Estimates for ideal, clean interfaces

crystal & theory & work per unit area to separate the interface into two free surfaces [J/m2] \\
\hline
hexagonal Tm(10$\bar{1}$0)/cubic Co$_2$FeAl(110) interface & surrogate r²SCAN+rVV10 & 3.42 \\
cubic HfN(100)/cubic FeNi$_3$(100) interface & surrogate r²SCAN+rVV10 & 3.35 \\